Surrogate-model predictions.

With ML-r2SCAN meta-GGA, we obtain for orthorhombic AuSr5Sc6 (#71) an unscreened free-carrier plasma energy ħω_p of 1.59 eV.
With ML-r2SCAN meta-GGA, we obtain for orthorhombic Pt2LaGe (#63) an unscreened free-carrier plasma energy ħω_p of 4.06 eV.
With ML-r2SCAN meta-GGA, we obtain for trigonal PtCo3Ga2Y2Ca (#162) an unscreened free-carrier plasma energy ħω_p of 2.95 eV.
With ML-r2SCAN meta-GGA, we obtain for tetragonal SiHfS (#129) an unscreened free-carrier plasma energy ħω_p of 3.51 eV.
Calculations on tetragonal Tl2Ni2BPdRu2 (#123) with ML-r2SCAN meta-GGA yield an unscreened free-carrier plasma energy ħω_p of 3.70 eV.
Calculations on triclinic GaAu2TeSe4 (#1) with ML-r²SCAN+rVV10 yield an unscreened free-carrier plasma energy ħω_p of 1.98 eV.
Calculations on monoclinic FeRhSc2 (#11) with ML-r2SCAN meta-GGA yield an unscreened free-carrier plasma energy ħω_p of 2.67 eV.
Calculations on Zr3Fe2In3 (P-62m) with ML-r2SCAN meta-GGA yield an unscreened free-carrier plasma energy ħω_p of 3.18 eV.
With ML-r2SCAN meta-GGA, we obtain for Ca4ScAl3Ni10 (P-1) an unscreened free-carrier plasma energy ħω_p of 3.15 eV.
Calculations on orthorhombic Ag4DyP2 (#58) with ML-r2SCAN meta-GGA yield an unscreened free-carrier plasma energy ħω_p of 2.67 eV.
Calculations on tetragonal Rh3Ru4Ca2Si (#115) with ML-r2SCAN meta-GGA yield an unscreened free-carrier plasma energy ħω_p of 3.81 eV.
With ML-r²SCAN+rVV10, we obtain for orthorhombic RhZn10Sr2C3N4 (#47) an unscreened free-carrier plasma energy ħω_p of 2.58 eV.
With ML-r2SCAN meta-GGA, we obtain for Ca2Al2Zn (C2/c) an unscreened free-carrier plasma energy ħω_p of 3.30 eV.
With ML-r2SCAN meta-GGA, we obtain for orthorhombic Pt4Sc3LaBaS (#47) an unscreened free-carrier plasma energy ħω_p of 3.20 eV.
With ML-r2SCAN meta-GGA, we obtain for cubic Fe23C6 (#225) an unscreened free-carrier plasma energy ħω_p of 2.47 eV.
With ML-r2SCAN meta-GGA, we obtain for rhombohedral Pt12Ru4Ti7Sr (#166) an unscreened free-carrier plasma energy ħω_p of 2.38 eV.